Surrogate-model predictions

crystal, space group, system, theory, remark, result
sapphire (Al2O3), -, Cu_i-H_i pair, ML-predicted HSE06, shallow levels aren't counted, +3/+2 level relative to the VBM 2.17 eV
"In0.5Ga0.5As, with In and Ga in alternate (001) planes (the real alloy is mostly random)", -, nearest-neighbor pair of Y substituting for Ga and Mo at an In site, surrogate HSE06, -, neutral binding energy 0.11 eV
beta-Si3N4, P63/m, Sn on the Si sublattice immediately neighbouring the P_Si substitutional defect, estimated HSE06, -, fixed-charge binding energy (q = -5) -1.33 eV
zinc-blende GaAs, F-43m, Ag on Ga's site next to interstitial Co, ML-HSE06, -, energy released by the reaction Ag_Ga(-2) + Co_i(+1) → Ag_Ga–Co_i(-1) 0.83 eV